Approximate values from a learned model for possibly hypothetical materials.

Calculations on the (210) facet of Zn5Fe8Hf5 in I4/m with ML-DFT (r2SCAN) yield a specific surface energy of 2.03 J/m2.
Calculations on the (001) surface of Al4AgCo in P4/mmm with ML-r²SCAN+rVV10 yield a specific surface energy of 1.20 J/m2.
With ML-DFT (r2SCAN), we obtain for the (22-1) facet of ordered Zn0.9375Cd0.0625Te0.5S0.5 in C2 a specific surface energy of 0.39 J/m2.
With ML-DFT (r2SCAN), we obtain for the (110) facet of In3Pd4Ti in Im-3m a specific surface energy of 1.05 J/m2.
With ML-DFT (r2SCAN), we obtain for the (211) surface of Mn3GaSi3Ge2 in Pmma a specific surface energy of 1.30 J/m2.
Calculations on the (110) facet of ordered NaMg0.4Hg0.6Br3 in Cc with ML-r²SCAN+rVV10 yield a specific surface energy of 0.23 J/m2.
Calculations on the (010) facet of HfMnCu2S4 in Pmn21 with ML-r²SCAN+rVV10 yield a specific surface energy of 0.41 J/m2.
With ML-r²SCAN+rVV10, we obtain for the (0001) facet of HfTlCsF6 in P312 a specific surface energy of 0.19 J/m2.